Machine-learning estimates, not calculations

At the ML-predicted HSE06 level, a defect pair of an As-for-O substitution and Ni in an interstitial position in sapphire (Al₂O₃) shows a binding energy of the complex (neutral pair from neutral constituents, energy cost of separating the pair) of 2.17 eV. According to ML-HSE06, C on O's site next to Te on O's site in beta-Ga2O3 (C2/m) (remark: shallow levels aren't counted) has a (2−/0) transition level above the valence band of 4.12 eV. At the ML-predicted r²SCAN level, interstitial Cd (Cdᵢ) diffusion in Y₂O₃ (Ia-3, cubic) (bixbyite, q=0) shows a migration barrier of 0.68 eV. According to ML-estimated HSE06, Fe on Hf's site next to interstitial Cu in HfO2 (Pca21) (remark: shallow levels aren't counted) has a (+/2+) double donor level above the valence band of 0.9 eV. At the surrogate HSE06 level, a defect pair of a substitutional Be atom and a substitutional F atom in C (Fd-3m, cubic) shows a binding energy of the complex (EF at midgap, energy cost of separating the pair) of 5.93 eV. At the ML-estimated HSE06 level, Cd on Zr's site next to Ga on Hf's site in HfZrO4 (Pc) (an ordered alloy) shows a binding energy of the complex (Fermi level at the host's own trapped hole's level, energy cost of separating the pair) of 0.75 eV. At the surrogate r²SCAN level, interstitial Mn (Mnᵢ) diffusion in GeO₂ (P3₁21, trigonal) (α-quartz, q=+3) shows a migration barrier of 0.41 eV. According to ML-r²SCAN, interstitial Ni (Niᵢ) diffusion in InP (q=+2) has a migration barrier of 0.96 eV. According to surrogate HSE06, a defect pair of a substitutional N atom and Co in an interstitial position in Si has a binding energy of the complex (neutral pair from neutral constituents, energy cost of separating the pair) of 1.74 eV. At the ML-estimated HSE06 level, a defect pair of a F-for-P substitution and Fe in an interstitial position in GaP shows a binding energy of the complex (EF at midgap, energy cost of separating the pair) of 0.86 eV. At the ML-estimated HSE06 level, interstitial Cu next to interstitial F in bixbyite In2O3 (Ia-3) shows a binding energy of the complex ((Cuᵢ-Fᵢ)• formed from Cuᵢ•• + Fᵢ′, energy cost of separating the pair) of 1.04 eV. At the surrogate r²SCAN level, vacancy-assisted diffusion of substitutional S on Ni sites in NiSi₂ (Fm-3m, cubic) (fluorite-type) shows a migration barrier of 2.66 eV. According to ML-estimated HSE06, a defect pair of a B-for-Sc substitution and a Mg-for-Sc substitution in cubic Sc₂O₃ has a binding energy of the complex ((B_Sc-Mg_Sc)′′′ formed from B_Sc′′ + Mg_Sc′, energy cost of separating the pair) of -0.2 eV. According to ML-HSE06, interstitial N next to interstitial N in wurtzite ZnO (P63mc) has a binding energy of the complex ((Nᵢ-Nᵢ)• formed from Nᵢ× + Nᵢ•, energy cost of separating the pair) of 1.95 eV. According to surrogate HSE06, Nb on Ca's site next to Se on F's site in CaF2 (Fm-3m) (remark: shallow levels aren't counted) has a (2−/−) double acceptor level below the conduction band of 0.48 eV. At the ML-estimated HSE06 level, a defect pair of a N-for-O substitution and Na in an interstitial position in monoclinic ZrO₂ (remark: shallow levels aren't counted) shows a (0/3+) transition level above the valence band of 1.6 eV. According to ML-estimated HSE06, a defect pair of a Na-for-Zn substitution and a vacant Zn site in ZnSe (remark: shallow levels aren't counted) has a (3−/2−) triple acceptor level below the conduction band of 1.11 eV. At the ML-predicted HSE06 level, Ga on Ti's site next to interstitial Co in rutile TiO2 (P42/mnm) shows a binding energy of the complex ((Ga_Ti-Coᵢ)• formed from Ga_Ti′ + Coᵢ••, energy cost of separating the pair) of 0.35 eV. According to estimated HSE06, a defect pair of Be in an interstitial position and H in an interstitial position in 2H-WSe₂ has a binding energy of the complex (neutral pair from neutral constituents, energy cost of separating the pair) of 0.98 eV. According to estimated HSE06, As on Mg's site next to F on O's site in MgO (Fm-3m) has a binding energy of the complex ((As_Mg-F_O)′ formed from As_Mg′ + F_O• + e⁻, energy cost of separating the pair) of 1.51 eV. According to ML-r²SCAN, C migration by the vacancy mechanism in BAs (F-43m) (zinc-blende, on B's site, paired with a vacancy of B, charge -2) has a migration barrier of 3.43 eV. At the surrogate r²SCAN level, interstitial Pd (Pdᵢ) diffusion in CdTe (q=0) shows a migration barrier of 0.48 eV. At the surrogate HSE06 level, a defect pair of an As-for-N substitution and F in an interstitial position in GaN shows a binding energy of the complex ((As_N-Fᵢ)••• formed from As_N• + Fᵢ• + h⁺, energy cost of separating the pair) of 1.68 eV. According to surrogate r²SCAN, Hf migration by the vacancy mechanism in W (Im-3m) (bcc, on W's site, paired with a vacancy of W) has a migration barrier of 2 eV.